Machine-learning estimates, not calculations

hexagonal hafnium diboride (11-20)/orthorhombic thallium iodide (010) junction / ML-estimated r²SCAN+rVV10 (remark: this method failed a lab check: work of separation) / work of separation W_sep: 1.1 J/m²
orthorhombic vanadium monoboride (001)/trigonal SrMg2As2(0001) junction / ML-estimated r²SCAN+rVV10 (remark: this method failed a lab check: work of separation) / work of separation W_sep: 2 J/m²
orthorhombic ScAlN2(010) [wurtzite (10-10)]/monoclinic Ba3P14(010) junction / ML-estimated r²SCAN+rVV10 / work of separation W_sep: 1.1 J/m²
strontium(001) on top of tantalum carbide (110) / ML-estimated r²SCAN+rVV10 (remark: this method has passed no lab check, and failed one on pairs that react) / work of separation W_sep: 2.7 J/m²
cubic MgCu2(100)/cubic ScNi2(100) junction / ML-estimated r²SCAN+rVV10 / work of separation W_sep: 4.1 J/m²
orthorhombic disilicon dinitride oxide (100)/cubic hafnium oxide (110) junction / ML-estimated r²SCAN+rVV10 / work of separation W_sep: 1.2 J/m²
vanadium(110) on top of magnesium silicon nitride (100) / ML-estimated r²SCAN+rVV10 (remark: this method failed its lab check) / work of separation W_sep: 3 J/m²
cubic actinium(100)/cubic tantalum(111) junction / ML-estimated r²SCAN+rVV10 / work of separation W_sep: 2.8 J/m²